Estimates from a network trained on simulations for possibly hypothetical materials:

crystal; method; remark; ideal work of separation [J/m²]
TiSi2(111) [Fddd] on top of cubic ZnO(110); ML-r²SCAN+rVV10; this method failed a lab check; 1.53